Predictions of a model fitted to DFT for known or invented materials (not calculations).

We ran ML-r2SCAN with HSE06's shift on silicon boron magnesium calcium oxynitride glass (Si₀.₅₂B₀.₂₄Mg₀.₁₅Ca₀.₀₉O₁.₂₃₄N₀.₂₇₁) (remark: a learned potential made the glass; this method failed a lab check) and found that its estimated Tauc gap is 5.83 eV.
When silicon zirconium oxynitride glass (Si₀.₇₁Zr₀.₂₉O₁.₆₈₇N₀.₂₀₉) is calculated with ML-r2SCAN with HSE06's shift (remark: a learned potential made the glass; this method failed a lab check), the estimated Tauc gap is 4.84 eV.
We ran ML-r2SCAN with HSE06's shift on S₀.₆₂Se₀.₂₈Ge₀.₁ glass (remark: a learned potential made the glass; this method failed a lab check) and found that its estimated Tauc gap is 2.08 eV.
We ran ML-r2SCAN with HSE06's shift on Ta₀.₅₆Nb₀.₂₉Zr₀.₁₅O₂.₄₃ glass (remark: a learned potential made the glass; this method failed a lab check) and found that its estimated Tauc gap is 4.40 eV.
We ran ML-r2SCAN with HSE06's shift on Al₀.₅₅Si₀.₃₉Ti₀.₀₆O₁.₇₂ glass (remark: a learned potential made the glass; this method failed a lab check) and found that its estimated Tauc gap is 4.47 eV.
We ran ML-r2SCAN with HSE06's shift on silicon magnesium oxynitride glass (Si₀.₇₆Mg₀.₂₄O₁.₅₃₃N₀.₁₅₂) (remark: a learned potential made the glass; this method failed a lab check) and found that its estimated Tauc gap is 6.09 eV.
We ran ML-r2SCAN with HSE06's shift on amorphous La11Se89 (remark: a learned potential made the glass; this method failed a lab check) and found that its estimated Tauc gap is 1.46 eV.
When amorphous Co57Al37Si6 oxynitride with 92% N is calculated with ML-r2SCAN with HSE06's shift (remark: a learned potential made the glass; this method failed a lab check), the estimated Tauc gap is 2.94 eV.
We ran ML-r2SCAN with HSE06's shift on Se₀.₅₅Sb₀.₂₄Te₀.₁₆Ag₀.₀₅ glass (remark: a learned potential made the glass; this method failed a lab check) and found that its estimated Tauc gap is 0.89 eV.
When amorphous As49Sb7Sn12Te32 is calculated with ML-r2SCAN with HSE06's shift (remark: a learned potential made the glass; this method failed a lab check), the estimated Tauc gap is 0.39 eV.
When Al₀.₃₅Sn₀.₂₄Hf₀.₂₄Si₀.₁₇O₁.₈₂ glass is calculated with ML-r2SCAN with HSE06's shift (remark: a learned potential made the glass; this method failed a lab check), the estimated Tauc gap is 4.31 eV.
When Se₀.₆₉Te₀.₂₉Sn₀.₀₂ glass is calculated with ML-r2SCAN with HSE06's shift (remark: a learned potential made the glass; this method failed a lab check), the estimated Tauc gap is 0.89 eV.
When Se₀.₈₆As₀.₁₄ glass is calculated with ML-r2SCAN with HSE06's shift (remark: a learned potential made the glass; this method failed a lab check), the estimated Tauc gap is 1.48 eV.
When Se₀.₅₁Ge₀.₃P₀.₁₉ glass is calculated with ML-r2SCAN with HSE06's shift (remark: a learned potential made the glass; this method failed a lab check), the estimated Tauc gap is 1.29 eV.
We ran ML-r2SCAN with HSE06's shift on aluminum lanthanum oxynitride glass (Al₀.₈₆La₀.₁₄O₀.₂₄₉N₀.₈₃₄) (remark: a learned potential made the glass; this method failed a lab check) and found that its estimated Tauc gap is 3.94 eV.
When Te₀.₇₁Ge₀.₁In₀.₁Sb₀.₀₉ glass is calculated with ML-r2SCAN with HSE06's shift (remark: a learned potential made the glass; this method failed a lab check), the estimated Tauc gap is 0.60 eV.